Machine-learning estimates, not calculations

ML-HSE06 predicts that the C_O-Cd_In pair in bixbyite In2O3 (Ia-3) has a complex binding energy with E_F at the host's own trapped hole's level of 2.4 eV.
surrogate HSE06 predicts that a complex of B replacing a C atom and a Cl_C substitution in 3C-SiC has a binding energy (positive if they attract) (Fermi level at the valence band's top) of 0.65 eV.
surrogate HSE06 predicts that B replacing a Ge atom paired with a Cu interstitial in hexagonal GeO2 has a stabilization energy of the pair in B_Ge(-1) + Cu_i(+1) → B_Ge–Cu_i(0) of 1.44 eV.
ML-predicted HSE06 predicts that the Cd_Zr-Li_Zr pair in baddeleyite (ZrO2) has a binding energy (positive if they attract) (Cd_Zr(-2) + Li_Zr(-1) → Cd_Zr–Li_Zr(-3)) of 0.37 eV.